Surrogate-model predictions

wurtzite AlN (P6$_3$mc, hexagonal), Mn–vacancy pair moving on the Al sublattice, 1+ charge state
functional: ML-predicted HSE06
migration barrier: 3.11 eV

monoclinic ZrO$_2$ (P2$_1$/c, monoclinic), migration of the Ni interstitial, 1+ charge state
functional: estimated r2SCAN
migration barrier: 2.5 eV

3C-SiC (F$\bar{4}$3m, cubic), As–vacancy pair moving on the Si sublattice, 1- charge state
functional: estimated HSE06
migration barrier: 4.15 eV

zinc-blende ZnS (F$\bar{4}$3m, cubic), Si–vacancy pair moving on the Zn sublattice, neutral charge state
functional: surrogate HSE06
migration barrier: 2.21 eV

polar orthorhombic HfO$_2$ (Pca2$_1$, orthorhombic), migration of the Ru interstitial, 4+ charge state
functional: ML-estimated r2SCAN
migration barrier: 3.06 eV

rock-salt TiC (Fm$\bar{3}$m, cubic), Ag–vacancy pair moving on the C sublattice
functional: estimated r2SCAN
migration barrier: 5.07 eV

zinc-blende InP (F$\bar{4}$3m, cubic), migration of the He interstitial, neutral charge state
functional: estimated HSE06
migration barrier: 0.79 eV

C (Fd-3m), vanadium migration by the interstitial mechanism, diamond-cubic, charge -1
functional: ML-r2SCAN
migration barrier: 3.14 eV

diamond-cubic Si (Fd$\bar{3}$m, cubic), migration of the Au interstitial, 1- charge state
functional: ML-estimated r2SCAN
migration barrier: 0.59 eV